In place of calculations or measurements, all entries below give a machine-learned model's estimate of what the named method would yield. Some random noise has been added.

For a system consisting of the Pb (001)-on-Sn-terminated Zr2SnC (0001) (211 MAX structure) interface carrying 1.45 ML of carbon (remark: this method has passed no lab check, and failed one on pairs that react), the ML-r2SCAN+rVV10 relaxed separation energy per unit area is 1.1 J m⁻².
Method: ML-r2SCAN+rVV10; property: film-substrate work of separation (including relaxation, with the impurity remaining on the surface where it is more stable); structure: Ru (0001) on PbO (001) (litharge structure) with titanium at a dose of 1.3e15 cm^-2 trapped beneath the film (remark: this method failed a lab check: a work of adhesion's change between two substrates); value: 0.79 J m⁻².
In the ML-r2SCAN+rVV10 description of the Co (0001)/TiO2-terminated SrTiO3 (001) (cubic perovskite structure) boundary decorated with hydrogen at 0.53 monolayer coverage (remark: this method failed a lab check: a work of adhesion's change between two substrates), the work of separation is 0.38 J m⁻².
Property: film-substrate work of separation (including relaxation, with the impurity remaining on the surface where it is more stable); system: RuAl (110) on W2C (111) (ζ-Fe2N structure) with an amount of zirconium equivalent to 0.38 ML between them (remark: this method has passed no lab check, and failed one on pairs that react); ML-r2SCAN+rVV10 value: 3.5 J m⁻².
Note that the ML-r2SCAN+rVV10 work of separation for the Au (001)/VB (111) (CrB structure) interface after the addition of boron impurities at 1.1e15 cm⁻² (remark: this method has passed no lab check, and failed one on pairs that react) is 2.80 J m⁻².
Method: ML-r2SCAN+rVV10; property: relaxed separation energy per unit area; structure: Ga (010) deposited over sulfur at 10.3 atoms per nm² on SiC (11-20) (4H structure) (remark: this method failed its lab check); value: about 1.48 J m⁻².
The entry for an interface holding 9.4e14 atoms/cm² of zirconium between Pt (001) and Pd2Si (11-21) (Fe2P structure) (remark: not checked against measurements) records the ML-r²SCAN work of separation after relaxation as 3.4 J m⁻².
At the ML-r2SCAN+rVV10 level, the film-substrate work of separation (including relaxation, with the impurity remaining on the surface where it is more stable) for RuAl (110) on W-terminated WC (0001) (tungsten carbide structure) with nitrogen at a dose of 4.1e14 cm^-2 between them (remark: this method has passed no lab check, and failed one on pairs that react) is 3.93 J m⁻².
Within ML-r²SCAN, the work of adhesion (energy per area to part the interface into relaxed surfaces, leaving the impurity where the energy is lower) for the Pb (001)/TaSi2 (11-21) (C40 structure) stack with 0.90 ML of carbon between the layers (remark: not checked against measurements) comes to 0.8 J m⁻².
Note on Pb (111) deposited over 11.0 atoms of hydrogen per square nanometre on Al-terminated Ti2AlC (0001) (211 MAX structure) (remark: not checked against measurements): relaxed work of adhesion with ML-r²SCAN is 0.62 J m⁻².
For the Rh (111)/Sr-terminated SrHfO3 (101) (orthorhombic perovskite structure) boundary decorated with boron at 0.81 monolayer coverage (remark: this method failed a lab check: a work of adhesion's change between two substrates), we find the ML-r2SCAN+rVV10 relaxed work of adhesion to be about 2.24 J m⁻².
With ML-r2SCAN+rVV10, the relaxed work of separation for a layer of Ca (111) on a substrate of B-terminated W2B (001) (CuAl2 structure) with an amount of sulfur equivalent to 1.22 ML sandwiched between them (remark: this method has passed no lab check, and failed one on pairs that react) is about 0.9 J m⁻².
Note on Au (001) on MgO (001) (rock salt structure) with 0.80 ML of sulfur where the two meet (remark: not checked against measurements): relaxed separation work (lower of the values for leaving the impurity on the film or on the substrate) with ML-r²SCAN is 0.3 J m⁻².
